Estimates, from a fitted model

For each compound: ML-estimated highest phonon frequency [wavenumbers]; ML-estimated room-temperature thermal conductivity [W/(m K)]
MgCr0.6Rh1.4O4 [Fd-3m, cubic] = 653, 7.6
Sn3IO4F3 [R3, rhombohedral] = 857, 2.16
CdAgF3 = 417, 1.65
Ge0.75Ce0.25O2 = 883, 5.1
V6Fe4Pt2.76Hf0.24O24 = 919, 3.90
SrHfWO6 = 897, 2.73
Li0.99K0.01CdSO4F = 1245, 1.72
YbLaCl6 = 285, 1.01
LaAs2BiO8 = 851, 1.88
Ga0.3615Fe2.0485V0.35O4 = 745, 5.1
SnSbBr [P3m1] = 173, 1.69
MnZr(BO3)2 = 1280, 6.4
Ba3Mn0.13Ru1.87O7 = 725, 1.75
NaH3(IrO3)2 [C2/m] = 1864, 3.55
BaSc2NiO5 = 783, 3.18
KNbGe3O9 = 988, 1.99